# Properties predicted by machine learning (not simulated directly)

We ran ML-r2SCAN+rVV10 with HSE06 band edges on NbP(001) [I41md]/CuAlS2(110) [I-42d], coincidence cell 2 (remark: this method failed a lab check) and found that its electron barrier is 1.6 eV.

When Nb3Sn(110) [Pm-3n]/BaZrN2(001) [P4/nmm] is calculated with ML-r2SCAN+rVV10 with HSE06 band edges (remark: this method failed a lab check), the electron barrier is 0.0 eV.

We ran ML-r2SCAN+rVV10 with HSE06 band edges on ErSb(100) [Fm-3m]/TbN(100) [Fm-3m] (remark: this method failed a lab check; 4f levels left out) and found that its electron barrier is -0.1 eV.

When TaN(10-10) [P-62m]/CaNb2O4(010) [Pbcm] is calculated with ML-r2SCAN+rVV10 with HSE06 band edges (remark: this method failed a lab check), the electron barrier is 1.8 eV.

We ran ML-r2SCAN+rVV10 with HSE06 band edges on ZrSi(001) [Cmcm]/MoTe2(0001) [P63/mmc], coincidence cell 2 (remark: this method failed a lab check) and found that its electron barrier is 0.2 eV.

We ran ML-r2SCAN+rVV10 with HSE06 band edges on NbN(100) [Fm-3m]/BeS(110) [F-43m] (remark: this method failed a lab check) and found that its electron barrier is 1.3 eV.

We ran ML-r2SCAN+rVV10 with HSE06 band edges on I4/mmm Pt2Si(112) on Pbca PdSe2(001) (remark: this method failed a lab check) and found that its electron barrier is 0.3 eV.

We ran ML-r2SCAN+rVV10 with HSE06 band edges on Ni2B(101) [I4/mcm]/ZnSe2(100) [Pa-3] (remark: this method failed a lab check) and found that its electron barrier is 1.4 eV.

We ran ML-r2SCAN+rVV10 with HSE06 band edges on Pd2B(101) [Pnnm]/Mg2SiO4(100) [Pnma] (remark: this method failed a lab check) and found that its electron barrier is 3.9 eV.

When Fm-3m Ir(100) on F-43m BAs(110) is calculated with ML-r2SCAN+rVV10 with HSE06 band edges (remark: this method failed a lab check), the electron barrier is 1.3 eV.

When PtSi(100) [Pnma]/BaSnO3(110) [Pm-3m], coincidence cell 2 is calculated with ML-r2SCAN+rVV10 with HSE06 band edges (remark: this method failed a lab check), the electron barrier is -0.4 eV.

We ran ML-r2SCAN+rVV10 with HSE06 band edges on I4/mcm Zr2Si(101) on C2/c YNbO4(010), fit 2 (remark: this method failed a lab check) and found that its electron barrier is 0.6 eV.

When Pt(111) [Fm-3m]/Sc2S3(001) [Fddd] is calculated with ML-r2SCAN+rVV10 with HSE06 band edges (remark: this method failed a lab check), the electron barrier is 0.5 eV.

When MnAl(201) [P4/mmm]/LaAlO3(10-14) [R-3c] is calculated with ML-r2SCAN+rVV10 with HSE06 band edges (remark: this method failed a lab check), the electron barrier is 1.0 eV.

We ran ML-r2SCAN+rVV10 with HSE06 band edges on P63/mmc Co(0001) on Pmc21 AlGaN2(100) [wurtzite (11-20)] (remark: this method failed a lab check) and found that its electron barrier is 1.9 eV.

When HfRu(110) [Pm-3m]/AlP(111)A [F-43m] is calculated with ML-r2SCAN+rVV10 with HSE06 band edges (remark: this method failed a lab check), the electron barrier is 0.6 eV.